Pm-3n Mo3Ge(100) on Pnma IrGe(001) by ML-r²SCAN+rVV10 -> contact potential -0.65 eV
TaMoN(001) [P4/nmm] grown on Co₂B(101) [I4/mcm] by ML-r²SCAN+rVV10 -> contact potential -1.80 eV
NdHg(110) [Pm3̄m] grown on Zr(0001) [P6₃/mmc] by ML-r²SCAN+rVV10 -> contact potential -0.96 eV
Y₂BiO₂(103) [I4/mmm] grown on Dy(0001) [P6₃/mmc] by ML-r²SCAN+rVV10 -> contact potential 0.51 eV
PdSb₂(111) [Pa3̄] grown on Mo₂C(010) [Pbcn], fit 2 by ML-r²SCAN+rVV10 -> contact potential 0.09 eV
PrHg(110) [Pm3̄m] grown on V₂AlC(101̄0) [P6₃/mmc] by ML-r²SCAN+rVV10 -> contact potential -0.99 eV
Ir(111) [Fm3̄m] grown on Ni₃Si(111) [Pm3̄m] by ML-r²SCAN+rVV10 -> contact potential 0.45 eV
Y₅Si₃(0001) [P6₃/mcm] grown on Ni₃S₂(011̄2) [R32], fit 4 by ML-r²SCAN+rVV10 -> contact potential -2.35 eV
Pt(111) [Fm3̄m] grown on WP(101̄1) [P6̄m2] by ML-r²SCAN+rVV10 -> contact potential 1.32 eV
V(100) [Im3̄m] grown on TiAl₃(001) [I4/mmm] by ML-r²SCAN+rVV10 -> contact potential -0.43 eV
Pt(111) [Fm3̄m] grown on La(100) [Fm3̄m] by ML-r²SCAN+rVV10 -> contact potential 2.98 eV
ScRh₃(100) [Pm3̄m] grown on Cu(100) [Fm3̄m], fit 3 by ML-r²SCAN+rVV10 -> contact potential 0.37 eV
Ta₂Se₃(101̄) [P2₁/m] grown on HfN(100) [Fm3̄m] by ML-r²SCAN+rVV10 -> contact potential 2.42 eV
Pd₂Si(112̄1) [P6̄2m] grown on Ti₂InN(0001) [P6₃/mmc] by ML-r²SCAN+rVV10 -> contact potential 0.18 eV
Ta₃B₂(100) [P4/mbm] grown on ZrB₂(112̄0) [P6/mmm], fit 2 by ML-r²SCAN+rVV10 -> contact potential -0.22 eV
R-3m LiPb(01-12) on I41/amd YSi2(001) by ML-r²SCAN+rVV10 -> contact potential -0.83 eV
Fm-3m Pd(100) on Fm-3m TbAs(100) by ML-r²SCAN+rVV10 -> contact potential 1.21 eV
Al(111) [Fm3̄m] grown on CuAl(112̄) [C2/m] by ML-r²SCAN+rVV10 -> contact potential -0.29 eV
Pt(100) [Fm3̄m] grown on FePt(001) [P4/mmm] by ML-r²SCAN+rVV10 -> contact potential 1.37 eV
PdGe(011) [Pnma] grown on Nb₃B₄(001) [Immm] by ML-r²SCAN+rVV10 -> contact potential 0.66 eV
P63/mmc Lu(0001) on Cmcm ZrSi2(021) by ML-r²SCAN+rVV10 -> contact potential -1.35 eV
Sn(110) [I4₁/amd] grown on PrHg(100) [Pm3̄m] by ML-r²SCAN+rVV10 -> contact potential 1.43 eV
Os(101̄0) [P6₃/mmc] grown on Ni₃Sn₄(100) [C2/m] by ML-r²SCAN+rVV10 -> contact potential 0.87 eV
Co₂FeGa(111) [Fm3̄m] grown on YCu₅(0001) [P6/mmm] by ML-r²SCAN+rVV10 -> contact potential -0.27 eV
HfTe₂(0001) [P3̄m1] grown on MoN(112̄0) [P6₃mc] by ML-r²SCAN+rVV10 -> contact potential 0.84 eV
TiAlN₂(001) [P4/mmm] [rock salt (100)] grown on HfMo₂(100) [Fd3̄m] by ML-r²SCAN+rVV10 -> contact potential -2.12 eV
BaAg₅(0001) [P6/mmm] grown on La(0001) [P6₃/mmc] by ML-r²SCAN+rVV10 -> contact potential 0.89 eV
Im-3m Cr(111) on Pnma Ni2Si(101) by ML-r²SCAN+rVV10 -> contact potential -1.26 eV
Fm-3m Cu(110) on Pm-3m YB6(110) by ML-r²SCAN+rVV10 -> contact potential -0.39 eV
P-6m2 NbN(10-10) on P4/mmm MnPt(001) by ML-r²SCAN+rVV10 -> contact potential 1.08 eV
Ni₃B(010) [Pnma] grown on Ho(0001) [P6₃/mmc] by ML-r²SCAN+rVV10 -> contact potential 1.37 eV
IrO₂(101) [P4₂/mnm] grown on Nb₂C(011) [Pnma] by ML-r²SCAN+rVV10 -> contact potential 1.65 eV